Machine-learning estimates, not calculations

ML-estimated r2SCAN predicts that migration of the Ta interstitial in diamond-cubic Ge (charge state 0) has a migration barrier of 1.78 eV.
surrogate r2SCAN predicts that migration of the Lu interstitial in diamond-cubic Si (charge state +1) has a migration barrier of 1.65 eV.
ML-r2SCAN predicts that migration of the C interstitial in θ-Al2O3 (charge state +4) has a migration barrier of 1.71 eV.
ML-HSE06 gives Sc migration by the interstitial mechanism in ZnTe (space group F-43m) (zinc-blende, charge +1) a migration barrier of 1.22 eV.